Rough figures, taken from calculations and perturbed at random.

Approximate r2SCAN+rVV10 with HSE06 band edges puts the Schottky barrier to the conduction band for P21/m TaSe3(10-1) on R3m GeTe(11-20) (remark: this method failed a lab check: a barrier's change between two metals on one substrate) at about 0.37 eV.
Approximate r2SCAN with HSE06 band edges | Hf5Sn3 on Si(110) (remark: this method failed its lab check) | Schottky barrier to the conduction band | -0.1 eV
Result for the iron(110)/β-gallia-type alumina(100) interface, approximate r2SCAN+rVV10 with HSE06 band edges level, Schottky barrier to the conduction band: about 1.95 eV.
With the approximate r2SCAN with HSE06 band edges functional, the Schottky barrier to the conduction band for 6H-SiC(000-1) covered by yttrium diboride (remark: this method failed its lab check) works out to about 1.94 eV.
Using approximate r2SCAN with HSE06 band edges, we find that the Schottky barrier to the conduction band for Pd2Si on ZnTe(110) (remark: this method failed a lab check: a barrier's change between two contacts on one III–V crystal; this method failed a lab check: a barrier's change between two nitrides or other such compounds on Si or Ge) is 1.10 eV.
Note on EuSi2 on SiGe(110): Schottky barrier to the conduction band with approximate r2SCAN with HSE06 band edges is about 0.71 eV.
Property: Schottky barrier to the conduction band; system: Fm-3m aluminum(100) deposited on Immm Li2PdO2(011) (remark: this method failed a lab check: a barrier's change between two metals on one substrate); approximate r2SCAN+rVV10 with HSE06 band edges value: about 1.15 eV.
Approximate r2SCAN+rVV10 with HSE06 band edges predicts the Schottky barrier to the conduction band for Ccce AuSn4(001) deposited on P4_2/mnm titanium dioxide (110) (remark: this method failed a lab check: a barrier's change between two metals on one substrate) to be about 0.04 eV.
We consider a gallium nitride channel with a TaYO4 dielectric (remark: a learned potential made the glass; this method failed a lab check: barrier for electrons), for which the approximate r2SCAN with hybrid band edges conduction band offset (CBO, the insulator minus the semiconductor) is 1.82 eV.
Going by approximate r2SCAN with HSE06 band edges, the Schottky barrier to the conduction band for gallium phosphide (001) covered by VPt (remark: this method failed its lab check) should be about 0.94 eV.
In the approximate r2SCAN+rVV10 with HSE06 band edges description of Ag(001) on YTaO4(−111) (M′-fergusonite structure), the Schottky barrier to the conduction band is about 1.7 eV.
With exchange and correlation described by approximate r2SCAN+rVV10 with HSE06 band edges, the Schottky barrier to the conduction band for the bismuth(0001)/strontium molybdate (112) interface is about 1.33 eV.
